Surrogate-model predictions

crystal	space group	case	theory	remark	transition level below conduction band (+1/0) [eV]
zinc-blende SiGe	F-43m	F_Ge-N_i associate, ordered alloy	ML-HSE	shallow levels aren't counted	0.4